Na<sub>2</sub>PtO<sub>2</sub>(011) [Immm]/Bi<sub>2</sub>O<sub>3</sub>(010) [P2<sub>1</sub>/c] by ML-r2SCAN+rVV10 with HSE06 band edges => valence band discontinuity ΔE<sub>v</sub> (positive if higher in Na<sub>2</sub>PtO<sub>2</sub>) 1.13 eV
K2LuNb5O15 [P4/mbm] by ML-DFT (r2SCAN) => hole eff. mass 3.09 m0
NaNdPt<sub>4</sub> [F-43m] by ML-r2SCAN+rVV10 (remark: 4f levels left out) => predicted band gap E<sub>g</sub> 0.00 eV
non-crystalline 55.2MgO–14.9La<sub>2</sub>O<sub>3</sub>–29.9SiO<sub>2</sub> (mol%) by ML-DFT (r2SCAN) (remark: a learned potential made the glass) => predicted band gap (tail states included) 4.16 eV
TiN(001) on LaScO3(100) (orthorhombic perovskite structure) by ML-r2SCAN+rVV10 with HSE06 band edges => Schottky barrier to the conduction band 1.63 eV
β-Al0.75In0.5Ga0.75O3/β-Al1.25Ga0.75O3 on β-Ga2O3(010) by an ML model of a dielectric-dependent hybrid with spin–orbit coupling (remark: this method failed a lab check) => valence band discontinuity ΔE<sub>v</sub> (positive if higher in β-Al<sub>0.75</sub>In<sub>0.5</sub>Ga<sub>0.75</sub>O<sub>3</sub>) 0.11 eV
Y2MoWN6 [Fm-3m] by ML-DFT (r2SCAN) => bulk modulus K 231 GPa
Pnma CaTiO3(100) on P63/mmc AgCoO2(10-10) by ML-r2SCAN+rVV10 (remark: this method failed a lab check) => ideal work of separation (W<sub>sep</sub>) 0.95 J m-2
Li<sub>2</sub>PbZr<sub>3</sub>N<sub>4</sub> [P-6m2] by ML-DFT (r2SCAN) => predicted band gap E<sub>g</sub> 0.00 eV
MnTe2 [Pnnm] by ML-DFT (r2SCAN) => modulus of rigidity 23.0 GPa
Al<sub>3</sub>Sc(111) in contact with rock salt-structured LiCl(110) by ML-r2SCAN+rVV10 with HSE06 band edges => Schottky barrier to the conduction band 3.56 eV
non-crystalline Si<sub>0.53</sub>Ti<sub>0.43</sub>Zr<sub>0.04</sub>O<sub>0.858</sub>N<sub>0.761</sub> by ML-r2SCAN+rVV10 (remark: a learned potential made the glass) => Young modulus 144 GPa
VRh<sub>5</sub>Ga<sub>4</sub> [P4/mmm] by ML-DFT (r2SCAN) => modulus of rigidity 87 GPa
a-Ge<sub>12</sub>Si<sub>18</sub>Rh<sub>70</sub> by ML-hybrid DFT (HSE06) (remark: a learned potential made the glass) => predicted band gap excluding tail states 3.20 eV
Mo<sub>7</sub>N<sub>8</sub> [P-6m2], (10-10) slab by an ML model of the study of adsorption in HSE06 (starting from r2SCAN's structures) => adsorption energy E<sub>ads</sub> of COOH calculated with the HSE06 hybrid functional -2.03 eV
Ge<sub>2</sub>TeI<sub>2</sub> [R-3m], Na<sub>i</sub> defect by an ML model of the study of a defect (r2SCAN+rVV10, against HSE06's band edges) (remark: further charges may be stable) => defect formation energy E<sub>f</sub> (E<sub>F</sub> at midgap, most favorable chemical potentials) 1.14 eV
CsNa<sub>2</sub>P<sub>11</sub> [P2<sub>1</sub>], Cs<sub>P</sub> defect by ML-DD-RSH-CAM (remark: further charges may be stable) => charge-state transition level (+1/0) referenced to the VBM 0.87 eV
NaAg<sub>2</sub>CuHf<sub>2</sub>O<sub>6</sub> [C2/m] by ML-DFT (r2SCAN) => predicted band gap E<sub>g</sub> 2.09 eV
Ni(111) in contact with C49-structured HfSi<sub>2</sub>(101) by ML-r2SCAN+rVV10 (remark: this method failed a lab check) => separation work 3.99 J m-2
Cr impurity in Cu at T = 450 K by ML-DFT (r2SCAN) => ΔG<sub>seg</sub> (bulk → GB) -0.31 eV
CuPdPt2O6 [Cmmm] by ML-DFT (r2SCAN) => ΔE<sub>f</sub> -0.68 eV atom⁻¹
Ba<sub>5</sub>Sn<sub>2</sub>P<sub>6</sub> [Pbam] by ML-r2SCAN+rVV10 => modulus of rigidity 24.5 GPa
crystalline Ru<sub>3</sub>Ti electrode on a-HfO<sub>2</sub> by ML-DFT (r2SCAN) (remark: a learned potential made the glass) => work of adhesion W<sub>ad</sub> for rigid separation 2.91 J m-2
Ba<sub>3</sub>NbO<sub>6</sub> [P1], (010) slab by ML-RPBE => RPBE ΔE<sub>ads</sub>(*H) -2.10 eV